Estimates for ideal, clean interfaces

Task: estimate the ML-estimated r2SCAN+rVV10 result for Cmcm TiSi2(010) on I4/mmm TiAl3(001).
Answer: W_sep 3.57 J/m^2

Task: estimate the ML-estimated r2SCAN+rVV10 result for cubic RuAl(111) on top of hexagonal Zn(10-10).
Answer: W_sep 3.86 J/m^2

Task: estimate the ML-estimated r2SCAN+rVV10 result for P-3m1 Ba3MgNb2O9(0001) on R-3c InF3(01-12).
Answer: W_sep 0.86 J/m^2

Task: estimate the ML-estimated r2SCAN+rVV10 result for P63/mmc ZrNi3(0001) on Pm-3m RbCaF3(100) (remark: this method failed a lab check: work of separation).
Answer: W_sep 1.07 J/m^2

Q: What does ML-estimated r2SCAN+rVV10 give for P42/mnm IrO2(100) on Cmcm TaB(001)?
A: The W_sep is 5 J/m^2.

Task: estimate the ML-estimated r2SCAN+rVV10 result for cubic PrB6(111) on top of fcc Al(100).
Answer: W_sep 1.44 J/m^2

Task: estimate the ML-estimated r2SCAN+rVV10 result for Sn(100)/Ti-terminated Ti2SC(0001) (211 MAX structure) (remark: this method has passed no lab check, and failed one on pairs that react).
Answer: W_sep 3.47 J/m^2

Task: estimate the ML-estimated r2SCAN+rVV10 result for B2 HoMg(110) on top of tetragonal ZrH2(101).
Answer: W_sep 2.02 J/m^2

Task: estimate the ML-estimated r2SCAN+rVV10 result for hexagonal Hf(10-10) on top of wurtz-stannite Cu2MgSiS4(010) (remark: this method failed a lab check: work of separation).
Answer: W_sep 2.03 J/m^2

Task: estimate the ML-estimated r2SCAN+rVV10 result for Pm-3n V3Ge(111) on Pm-3m SrTl(111).
Answer: W_sep 2.1 J/m^2

Task: estimate the ML-estimated r2SCAN+rVV10 result for Os(0001)/BaO(110) (rock salt structure) (remark: this method failed a lab check: a work of adhesion's change between two substrates).
Answer: W_sep 1.22 J/m^2

Task: estimate the ML-estimated r2SCAN+rVV10 result for tetragonal MoO2(001) on top of cubic YZn(110).
Answer: W_sep 3.25 J/m^2